Machine-learning estimates, not calculations

Formula, Symmetry, System, Theory, Neutral-state association energy [eV]
wurtzite ZnO, P63mc, Fe on Zn's site next to Sn on Zn's site, ML-estimated HSE06, 0.17